Estimated by a model fitted to DFT

According to ML-estimated r2SCAN+rVV10, WSi2(110) [I4/mmm] deposited on Bi4Te3(10-14) [R-3m] (remark: this method failed a lab check: work of separation) has a work of separation of 1.5 J/m².
According to ML-estimated r2SCAN+rVV10, Ir2P(110) [Fm-3m] deposited on BaPdS2(110) [Cmcm] (remark: this method failed a lab check: work of separation) has a work of separation of 1.3 J/m².
According to ML-estimated r2SCAN+rVV10, Pbcn W2C(111) on Im-3m Na(110) has a work of separation of 1.5 J/m².
According to ML-estimated r2SCAN+rVV10, TiAl(101) [P4/mmm] deposited on CoSn(10-10) [P6/mmm] has a work of separation of 3.1 J/m².
According to ML-estimated r2SCAN+rVV10, Tl2PtCl6(110) [Fm-3m] deposited on Sb2S3(100) [Pnma] has a work of separation of 0.2 J/m².
At the ML-estimated r2SCAN+rVV10 level, LaRh2(110) [Fd-3m] deposited on PtCoO2(0001) [R-3m] shows a work of separation of 4.8 J/m².
At the ML-estimated r2SCAN+rVV10 level, CuGaS2(110) [I-42d] deposited on HfO2(010) [Pbca] shows a work of separation of 1.3 J/m².
At the ML-estimated r2SCAN+rVV10 level, SrMg(111) [Pm-3m] deposited on ZrRu(100) [Pm-3m] shows a work of separation of 3.3 J/m².
According to ML-estimated r2SCAN+rVV10, CsAu(110) [Pm-3m] deposited on Ca2Nb2O7(110) [Fd-3m] has a work of separation of 0.6 J/m².
According to ML-estimated r2SCAN+rVV10, LaZn(111) [Pm-3m] deposited on NdMg2(111) [Fd-3m] has a work of separation of 1.9 J/m².
According to ML-estimated r2SCAN+rVV10, Fd-3m YNi2(100) on Fm-3m TaN(100) has a work of separation of 2.4 J/m².
According to ML-estimated r2SCAN+rVV10, NiSb(10-11) [P6_3/mmc] deposited on ZrSiS(001) [P4/nmm] has a work of separation of 1.2 J/m².
At the ML-estimated r2SCAN+rVV10 level, a film of Nb(110) on YTaO4(−111) (remark: this method failed a lab check: a work of adhesion's change between two substrates) shows a work of separation of 1.8 J/m².
According to ML-estimated r2SCAN+rVV10, NbB2(10-11) [P6/mmm] deposited on Cr3Si(110) [Pm-3n] has a work of separation of 4.9 J/m².
At the ML-estimated r2SCAN+rVV10 level, Rh2P(110) [Fm-3m] deposited on ErMg(110) [Pm-3m] shows a work of separation of 3.8 J/m².
At the ML-estimated r2SCAN+rVV10 level, Re(10-11) [P6_3/mmc] deposited on WTe2(001) [Pmn2_1] shows a work of separation of 1.5 J/m².
According to ML-estimated r2SCAN+rVV10, ScSe(100) [Fm-3m] deposited on Mo3Ge(100) [Pm-3n] has a work of separation of 2.1 J/m².
According to ML-estimated r2SCAN+rVV10, Rh(111) [Fm-3m] deposited on PbF2(111) [Fm-3m] (remark: this method failed a lab check: work of separation) has a work of separation of 0.8 J/m².
According to ML-estimated r2SCAN+rVV10, Pnma PbCl2(100) on Pnma GaO2H(100) has a work of separation of 0.4 J/m².
According to ML-estimated r2SCAN+rVV10, VIr3(111) [Pm-3m] deposited on SnO2(110) [P4_2/mnm] (remark: this method failed a lab check: work of separation) has a work of separation of 1.8 J/m².
At the ML-estimated r2SCAN+rVV10 level, a film of CoAl(110) on Nb2C(01−11) (remark: this method has passed no lab check, and failed one on pairs that react) shows a work of separation of 3.6 J/m².
At the ML-estimated r2SCAN+rVV10 level, a film of Rh(001) on C54-structured TiSi2(111) (remark: this method has passed no lab check, and failed one on pairs that react) shows a work of separation of 5.3 J/m².
According to ML-estimated r2SCAN+rVV10, CuAu(110) [P4/mmm] deposited on LuVO4(100) [I4_1/amd] (remark: this method failed a lab check: work of separation) has a work of separation of 0.8 J/m².
According to ML-estimated r2SCAN+rVV10, a film of Cu(111) on Ti-terminated Ti2GaC(0001) (remark: this method has passed no lab check, and failed one on pairs that react) has a work of separation of 4.2 J/m².